Values estimated by a neural network (not first-principles results).

According to ML-r2SCAN, a-SiO₂/(V,Al)Ox/a-HfO₂ (V:Al = 75:25 in the interlayer) (remark: a learned potential made the glass; this method failed a lab check; the HfO2 is largely crystalline) has a ΔVth of -0.07 V. According to ML-r2SCAN, a-SiO₂/(Tb,P)Ox/a-HfO₂ (Tb:P = 75:25 in the interlayer) (remark: a learned potential made the glass; this method failed a lab check; the HfO2 is largely crystalline) has a ΔVth of -0.36 V. According to ML-r2SCAN, amorphous SiO2/HfO2 with an oxide layer of 75% Be and 25% Sn (remark: a learned potential made the glass; this method failed a lab check; the HfO2 is largely crystalline) has a ΔVth of 0.06 V. At the ML-r2SCAN level, an amorphous SiO₂/HfO₂ gate stack with 3.6×10¹⁴ cations/cm² in its 50% Al–50% Lu oxide dipole layer (remark: a learned potential made the glass; this method failed a lab check; the HfO2 is largely crystalline) shows a ΔVth of -0.09 V. According to ML-r2SCAN, an amorphous SiO₂/HfO₂ gate stack with 3.6×10¹⁴ cations/cm² in its 50% Pa–50% Ti oxide dipole layer (remark: a learned potential made the glass; this method failed a lab check; the HfO2 is largely crystalline) has a ΔVth of -0.15 V. At the ML-r2SCAN level, a-SiO₂/(Ac,Sn)Ox/a-HfO₂ (Ac:Sn = 50:50 in the interlayer) (remark: a learned potential made the glass; this method failed a lab check; the HfO2 is largely crystalline) shows a ΔVth of -0.40 V. According to ML-r2SCAN, a-SiO₂/(V,Ce)Ox/a-HfO₂ (V:Ce = 75:25 in the interlayer) (remark: a learned potential made the glass; this method failed a lab check; the HfO2 is largely crystalline) has a ΔVth of -0.36 V. At the ML-r2SCAN level, a-SiO₂/(Ti,Y)Ox/a-HfO₂ (Ti:Y = 50:50 in the interlayer) (remark: a learned potential made the glass; this method failed a lab check; the HfO2 is largely crystalline) shows a ΔVth of -0.18 V.